{"formula": "C₈H₁₂N₂S₂Mg₂", "sg": "Cmc2₁", "xc": "ML-r²SCAN + spin-orbit coupling", "conduction band spin-splitting energy [meV]": 0.0}
{"formula": "Be₅SeS₄", "sg": "C2/m", "xc": "ML-HSE", "estimated minimum direct band gap [eV]": 3.78}
{"formula": "BaSiIrO₆", "sg": "C2/c", "case": "300 K", "xc": "ML-r²SCAN", "upper cut-off frequency enclosing 90% of the integrated spectral thermal conductivity κ(ω) [1/cm]": 186}
{"formula": "In₃SbTe₃", "sg": "Cm", "xc": "ML-r²SCAN+rVV10", "mass density [g/cc]": 5.65}
{"formula": "Zr10NiSb5", "sg": "I422", "xc": "ML-r²SCAN", "visible light transmittance of a 10 nm film [%]": 32.4}
{"formula": "Ti₄FeRePt₃", "sg": "P-3m1", "xc": "ML-r²SCAN", "reflectance (λ = 450 nm) [%]": 53.4}
{"formula": "RbK₂US₆", "sg": "R3", "xc": "ML-r²SCAN+U shifted to the HSE06 gap", "Abbe coefficient": 5.93}
{"formula": "IrFeAg₂", "sg": "Pmmm", "xc": "ML-r²SCAN", "remark": "probably metallic, and in good metals electrons carry most of the heat", "κ_ph,min [W/(m K)]": 0.744}
{"formula": "Ba₂Pt₄Ge₃Si", "sg": "P-4m2", "xc": "ML-r²SCAN", "reflectance (λ = 633 nm) [%]": 60.9}
{"formula": "YLiMnTe₃", "sg": "P2₁/c", "case": "300 K", "xc": "ML-r²SCAN+rVV10", "κ_lat (c axis) [W/(m K)]": 1.31}
{"formula": "Cs₂ZnO₂", "sg": "Pbcn", "xc": "ML-r²SCAN", "energy separation to the next conduction band [eV]": 0.68}
{"formula": "amorphous Al-Si-B-O-N (cation ratio Al:Si:B = 48:37:15, N/(N+O) = 0.45)", "xc": "ML-r²SCAN+rVV10", "remark": "a learned potential made the glass", "mean cationic coordination number ⟨CN⟩": 4.00}
{"formula": "VB", "sg": "P4/mmm", "xc": "ML-r²SCAN", "Im ε_inter at ħω = 0.75 eV": 47.2}
{"formula": "ScZrTiAl", "sg": "F-43m", "xc": "ML-r²SCAN", "R at the reflectance dip [%]": 48.6}
{"formula": "CaScPt2", "sg": "P4/mmm", "xc": "ML-r²SCAN", "volume-normalized absorption cross section of a small nanosphere in water (700–1350 nm) [μm²/μm³]": 4.52}
{"formula": "YInSe₃", "sg": "R3m", "xc": "ML-r²SCAN+rVV10 and r²SCAN", "maximum piezoelectric energy-harvesting figure of merit (FOM) [GPa]": 0.54}
{"formula": "TiNb₂InO₈", "sg": "P2₁", "xc": "ML-r²SCAN+U and HSE06", "birefringence δ": 0.176}
{"formula": "Sb₂S₃", "sg": "P-31c", "xc": "ML-r²SCAN", "first moment of the normalized phonon density of states [1/cm]": 153}
{"formula": "Pm-3m Sr3SnO(100) on P63/mmc Ru(0001)", "xc": "ML-r²SCAN+rVV10", "ΔΦ (Sr₃SnO relative to Ru) [eV]": -2.01}
{"formula": "Hf₂N", "sg": "P-3m1", "xc": "ML-r²SCAN", "Im ε_inter at ħω = 1.5 eV": 15.4}
{"formula": "In₃SeBi", "sg": "C2/m", "xc": "ML-r²SCAN+rVV10", "maximum plasma energy ħω_p [eV]": 3.12}
{"formula": "TlZnVO₄", "sg": "P2₁", "xc": "ML-r²SCAN", "maximum longitudinal piezoelectric coefficient d_33* [pC/N]": 10.8}
{"formula": "Ti₄VB₂S₂", "sg": "I4₁/acd", "xc": "ML-r²SCAN", "remark": "probably metallic, and in good metals electrons carry most of the heat", "κ_ph,min [W/(m K)]": 1.86}
{"formula": "Li6Ra3Nb2O11", "sg": "P-1", "xc": "ML-r²SCAN", "largest gap in the vibrational density of states (VDOS) [1/cm]": 14}
{"formula": "SrSc₂Ge₃O₁₀", "sg": "Pm", "xc": "ML-r²SCAN", "electron polaron binding energy E_p [meV]": 143}
{"formula": "CuSe3", "sg": "R-3m", "xc": "ML-r²SCAN+rVV10", "reflectance (λ = 650 nm) [%]": 57.9}
{"formula": "ZnV₂S₄", "sg": "Pmmn", "xc": "ML-HSE", "R (below E_g)": 0.245}
{"formula": "Ag₃Bi₆O₁₀I", "sg": "Pnma", "xc": "ML-r²SCAN + spin-orbit coupling", "linear-in-k valence-band spin-splitting parameter [eV Å]": 0.0000}
{"formula": "Cu₃Ga", "sg": "P4mm", "xc": "ML-r²SCAN", "reflectance (λ = 633 nm) [%]": 78.3}
{"formula": "ScPt₂W₃", "sg": "P4/mmm", "xc": "ML-r²SCAN", "reflectance (λ = 550 nm) [%]": 59.1}
{"formula": "HfZrSi", "sg": "P4/nmm", "xc": "ML-r²SCAN", "Poisson's ratio (μ)": 0.284}
{"formula": "FrOCN", "sg": "Ima2", "xc": "ML-r²SCAN shifted to the HSE06 gap", "zero-frequency electronic birefringence Δn(0)": 0.169}